Task: estimate the ML model of a dielectric-dependent hybrid+SOC result for the LaAl0.75Lu0.25O3/K0.5Ag0.5NbO3 interface, coherently strained to (001)-oriented SrTiO3 (remark: this method failed a lab check).
Answer: CBO (K0.5Ag0.5NbO3 − LaAl0.75Lu0.25O3) -3.29 eV

Task: estimate the ML-DFT-r2SCAN result for the (011) surface of BaZn2O3 [Immm].
Answer: adsorption energy E_ads of F at the r2SCAN level 0.58 eV